In₃N₉Ti₂W₂Zn₄ in Pm, no. 6 was studied in ML-r²SCAN, where its formation energy equals -0.57 eV per atom.

The (021) surface plane of ClN₃Nd₆S₄ in Pnma, no. 62 was studied in ML-RPBE, where its DFT (RPBE) adsorption energy for H* equals -0.46 eV.